Estimates for ideal, clean interfaces

orthorhombic PtGe(011) covered by hexagonal Zn(0001) by estimated r2SCAN+rVV10 => work of separation 1.46 J m⁻²
SiO2(100) [P4_32_12] covered by tetragonal WSi2(110) by estimated r2SCAN+rVV10 (remark: this method failed a lab check: work of separation) => work of separation 2.76 J m⁻²
rhombohedral Ni3S2(21-31) covered by fcc Au(110) by estimated r2SCAN+rVV10 => work of separation 1.34 J m⁻²
trigonal Se(10-10) covered by cubic LaSn3(111) by estimated r2SCAN+rVV10 (remark: this method failed a lab check: work of separation) => work of separation 0.95 J m⁻²
cubic CsF(100) covered by rhombohedral LaCuO3(01-12) by estimated r2SCAN+rVV10 (remark: this method failed a lab check: work of separation) => work of separation 0.44 J m⁻²
C40 TaGe2(10-10) covered by orthorhombic NiSi(011) by estimated r2SCAN+rVV10 => work of separation 3.42 J m⁻²
rhombohedral NaBiO3(0001) covered by rhombohedral La4Ti3O12(01-12) by estimated r2SCAN+rVV10 => work of separation 1.28 J m⁻²
fcc Co(111) covered by trigonal Co2AlSi2(0001) by estimated r2SCAN+rVV10 => work of separation 3.78 J m⁻²
β-BaO2H2(001) covered by fcc Pt(111) by estimated r2SCAN+rVV10 (remark: this method failed a lab check: work of separation) => work of separation 0.89 J m⁻²
orthorhombic MgTe2O5(001) covered by cubic ScS(100) by estimated r2SCAN+rVV10 (remark: this method failed a lab check: work of separation) => work of separation 0.46 J m⁻²
rhombohedral ZnGeO3(0001) covered by D0a TaNi3(100) by estimated r2SCAN+rVV10 (remark: this method failed a lab check: work of separation) => work of separation 1.78 J m⁻²
delafossite PtCoO2(01-12) covered by monoclinic MoO2(010) by estimated r2SCAN+rVV10 => work of separation 1.03 J m⁻²